{"formula": "crystalline Ta3HfN4–a-Al2O3 interface", "xc": "ML-r2SCAN meta-GGA", "remark": "a learned potential made the glass", "work of separation with slabs frozen at the interface geometry [J m⁻²]": 1.0}
{"formula": "crystalline V3IrN4–a-Al2O3 interface, interfacial oxygen 4.5 nm⁻²", "xc": "ML-r2SCAN meta-GGA", "remark": "a learned potential made the glass", "work of separation with slabs frozen at the interface geometry [J m⁻²]": 2.9}
{"formula": "Au3Nb–a-Al2O3 interface", "xc": "ML-r2SCAN meta-GGA", "remark": "a learned potential made the glass", "work of separation with slabs frozen at the interface geometry [J m⁻²]": 0.7}
{"formula": "crystalline Ta3ZrN4–a-HfSiO4 interface", "xc": "ML-r2SCAN meta-GGA", "remark": "a learned potential made the glass", "work of separation with slabs frozen at the interface geometry [J m⁻²]": 0.7}
{"formula": "crystalline Ag3Cu–a-Al2O3 interface", "xc": "ML-r2SCAN meta-GGA", "remark": "a learned potential made the glass", "work of separation with slabs frozen at the interface geometry [J m⁻²]": 0.6}
{"formula": "Al3Ta–a-Al2O3 interface", "xc": "ML-r2SCAN meta-GGA", "remark": "a learned potential made the glass", "work of separation with slabs frozen at the interface geometry [J m⁻²]": 1.6}
{"formula": "Ti3Al–a-ZrO2 interface", "xc": "ML-r2SCAN meta-GGA", "remark": "a learned potential made the glass", "work of separation with slabs frozen at the interface geometry [J m⁻²]": 4.1}
{"formula": "Y3Tl on amorphous Al2O3", "xc": "ML-r2SCAN meta-GGA", "remark": "a learned potential made the glass", "work of separation with slabs frozen at the interface geometry [J m⁻²]": 3.3}